These calculated values have been blurred a little, so none is exact

Formula & Space group & Case & Theory & Remark & Result \\
\hline
zinc-blende GaAs & - & Be on Ga's site next to Cu on Ga's site & approximate HSE06 & - & defect-pair binding energy for Be_Ga(-1) + Cu_Ga(0) + h⁺ → Be_Ga–Cu_Ga(0) 0.25 eV \\
h-BN & P63/mmc & B at a site normally held by N directly beside Si substituting for B & approximate HSE06 & - & binding energy, neutral complex from neutral partners 2.37 eV \\
wurtzite GaN & - & 1NN complex of S at a site normally held by N with one H atom in an interstitial position & approximate HSE06 & - & binding energy associated with S_N(+1) + H_i(-1) → S_N–H_i(0) 0.71 eV \\
Hf0.5Zr0.5O2 in hafnia's polar orthorhombic form, with Hf and Zr in alternate (001) planes & - & complex of an Al_Hf substitution and aluminum replacing a hafnium atom & approximate HSE06 & the host may rearrange around Al_Hf–Al_Hf(0) & binding energy (positive if they attract) (between neutral defects) 1.69 eV \\
rutile SnO2 & - & nearest-neighbour pair of a single In atom replacing Sn and the In_Sn substitutional defect & approximate HSE06 & - & binding energy when E_F lies at the valence band's top 0.07 eV \\
zinc-blende InP & - & Be atom occupying an In site next to Mg at an In site & approximate HSE06 & - & complex binding energy for total charge -2 -0.25 eV \\
CuAu-type InGaAs2 & - & silicon on the gallium site paired with the gallium vacancy, an ordered alloy & approximate HSE06 & Si_Ga–v_Ga can rearrange into a lower defect; v_Ga can rearrange into a lower defect & binding energy (positive if they attract) (Fermi level at the valence band's top) 0.37 eV \\
α-Al2O3 & - & Ge on the Al sublattice and the O monovacancy on neighbouring sites & approximate HSE06 & Ge_Al–v_O can rearrange into a lower defect & energy released by the reaction Ge_Al(0) + v_O(0) → Ge_Al–v_O(0) 2.3 eV \\
β-Ga2O3 & - & complex of Li at a site normally held by Ga and the Si_Ga substitutional defect at nearest-neighbour separation & approximate HSE06 & - & defect-pair binding energy for Li_Ga(-2) + Si_Ga(+1) → Li_Ga–Si_Ga(-1) 0.89 eV \\
diamond cubic Si & Fd-3m & Zn_Si-C_i complex & approximate HSE06 & Zn_Si–C_i(0) can rearrange into a lower defect; Zn_Si–C_i(0) has rearranged away from the named sites; the host may rearrange around Zn_Si–C_i(0); Zn_Si–C_i can rearrange into a lower defect & binding energy, neutral complex from neutral partners 2.04 eV \\
bulk 2H-WSe2 & - & nearest-neighbour configuration of N occupying one Se site and Ta substituting for W & approximate HSE06 & - & binding energy for E_F pinned at the valence band's top 0.05 eV \\
zinc-blende SiGe & F-43m & nearest-neighbor pair of Sn in place of one Ge atom and a C atom occupying a Si site, an ordered alloy & approximate HSE06 & C_Si–Sn_Ge(0) can rearrange into a lower defect; C_Si(0) can rearrange into a lower defect; Sn_Ge(0) can rearrange into a lower defect & binding energy (positive if they attract) (between neutral defects) 0.47 eV \\
zinc-blende GaSb & - & nearest-neighbor pair of a H_i interstitial and Si replacing a Sb atom & approximate HSE06 & - & binding energy at E_F = the valence band's top 0.25 eV \\
wurtzite ZnO & - & nearest-neighbor pair of aluminum in place of one zinc atom and aluminum replacing a zinc atom & approximate HSE06 & - & binding energy (positive if they attract) (Fermi level at the valence band's top) -0.49 eV \\
monoclinic ZrO2 & - & nearest-neighbour pair of substitutional Si on the Zr site and a single Ta atom replacing Zr & approximate HSE06 & some electrons of Si_Zr–Ta_Zr(-2) may be the host's own; some electrons of Si_Zr(-2) may be the host's own & binding energy (positive if they attract) (Fermi level at the conduction band's bottom) 0.03 eV \\
bixbyite Sc2O3 & - & V_O defect paired with Si at a site normally held by Sc at nearest-neighbour distance & approximate HSE06 & - & complex binding energy for total charge +2 0.61 eV \\